Rough figures, taken from calculations and perturbed at random

Sr on the Hf sublattice next to a single Al atom replacing Hf in polar orthorhombic HfO2 was studied in approximate HSE06 (remark: the host may rearrange around Al_Hf–Sr_Hf(-1)), where its fixed-charge binding energy (q = -1) equals 1.34 eV.